Surrogate-model predictions

{"formula": "PrB6(111) [Pm-3m] on a Hf3Al3C5(0001) [P6_3/mmc] substrate", "xc": "ML-estimated r2SCAN+rVV10", "ideal work of separation [J/m2]": 2.65}
{"formula": "Ag2F(10-10) [P-3m1] on a NbBO4(100) [I4_1/amd] substrate", "xc": "ML-estimated r2SCAN+rVV10", "remark": "this method failed a lab check: work of separation", "ideal work of separation [J/m2]": 1.82}
{"formula": "SrWO4(001) [I4_1/a] on a BaSb2O6(10-11) [P-31m] substrate", "xc": "ML-estimated r2SCAN+rVV10", "ideal work of separation [J/m2]": 1}
{"formula": "Ni(111) on a B-terminated ReB2(0001) substrate", "xc": "ML-estimated r2SCAN+rVV10", "remark": "this method has passed no lab check, and failed one on pairs that react", "ideal work of separation [J/m2]": 4.19}
{"formula": "Ta3AlC2(0001) [P6_3/mmc] on an Y2C(10-14) [R-3m] substrate", "xc": "ML-estimated r2SCAN+rVV10", "ideal work of separation [J/m2]": 3.07}
{"formula": "AlAs(111)B [F-43m] on a SrF2(111) [Fm-3m] substrate", "xc": "ML-estimated r2SCAN+rVV10", "ideal work of separation [J/m2]": 0.64}
{"formula": "Tl(0001) [P6_3/mmc] on a Mo2N(001) [I4_1/amd] substrate", "xc": "ML-estimated r2SCAN+rVV10", "ideal work of separation [J/m2]": 1.59}
{"formula": "Ti2AlC(0001) [P6_3/mmc] on an YbIn(100) [Pm-3m] substrate", "xc": "ML-estimated r2SCAN+rVV10", "ideal work of separation [J/m2]": 3.31}
{"formula": "Pm-3n V3Ge(110) on P63/mmc Mg(0001)", "xc": "ML-estimated r2SCAN+rVV10", "ideal work of separation [J/m2]": 2.33}
{"formula": "Tc(10-11) [P6_3/mmc] on a ZnSnF6(01-12) [R-3] substrate", "xc": "ML-estimated r2SCAN+rVV10", "remark": "this method failed a lab check: work of separation", "ideal work of separation [J/m2]": 0.85}
{"formula": "YH2(111) [Fm-3m] on a Nb3Au(111) [Pm-3n] substrate", "xc": "ML-estimated r2SCAN+rVV10", "ideal work of separation [J/m2]": 2.45}
{"formula": "P4/mmm CoPt(101) on P-6m2 LiPd(10-10)", "xc": "ML-estimated r2SCAN+rVV10", "ideal work of separation [J/m2]": 3.25}
{"formula": "Ti2InN(10-10) [P6_3/mmc] on a Ta(100) [Im-3m] substrate", "xc": "ML-estimated r2SCAN+rVV10", "ideal work of separation [J/m2]": 2.44}
{"formula": "K(110) on YTaO4(010) (M′-fergusonite structure)", "xc": "ML-estimated r2SCAN+rVV10", "remark": "this method failed a lab check: a work of adhesion's change between two substrates", "ideal work of separation [J/m2]": 0.64}
{"formula": "Sn(110) [I4_1/amd] on a Ba3P2O8(0001) [R-3m] substrate", "xc": "ML-estimated r2SCAN+rVV10", "remark": "this method failed a lab check: work of separation", "ideal work of separation [J/m2]": 0.29}
{"formula": "NiAl(110) on a Pd2Si(10−11) substrate", "xc": "ML-estimated r2SCAN+rVV10", "remark": "this method has passed no lab check, and failed one on pairs that react", "ideal work of separation [J/m2]": 2.95}
{"formula": "ZrN(100) [Fm-3m] on a Ge2ON2(110) [Cmc2_1] substrate", "xc": "ML-estimated r2SCAN+rVV10", "remark": "this method failed a lab check: work of separation", "ideal work of separation [J/m2]": 2.11}
{"formula": "CoPt(100) [P4/mmm] on an Al(110) [Fm-3m] substrate", "xc": "ML-estimated r2SCAN+rVV10", "ideal work of separation [J/m2]": 4.62}
{"formula": "P63/mmc Er(0001) on F-43m InSb(111)A", "xc": "ML-estimated r2SCAN+rVV10", "remark": "this method failed a lab check: work of separation", "ideal work of separation [J/m2]": 2.21}
{"formula": "Cu2ZnGeSe4(001) [I-42m] on a SrF2(110) [Fm-3m] substrate", "xc": "ML-estimated r2SCAN+rVV10", "ideal work of separation [J/m2]": 0.44}
{"formula": "CuAl(11-2) [C2/m] on a SiC(110) [F-43m] substrate", "xc": "ML-estimated r2SCAN+rVV10", "remark": "this method failed a lab check: work of separation", "ideal work of separation [J/m2]": 2.81}
{"formula": "F-43m CdS(111)B on P-62m CaAgAs(10-10)", "xc": "ML-estimated r2SCAN+rVV10", "ideal work of separation [J/m2]": 1.38}
{"formula": "Pr2O2Te(101) [I4/mmm] on a RbYS2(11-20) [R-3m] substrate", "xc": "ML-estimated r2SCAN+rVV10", "ideal work of separation [J/m2]": 0.79}
{"formula": "I4/m Hf5Te4(110) on Pm-3m TiRe(100)", "xc": "ML-estimated r2SCAN+rVV10", "ideal work of separation [J/m2]": 2.73}